Output of a DFT surrogate for materials that may not exist (not simulated directly)

ML-r²SCAN run on cubic CaRh2S4 (space group Fd-3m, #227) finished: electron effective mass m* = 0.61 m₀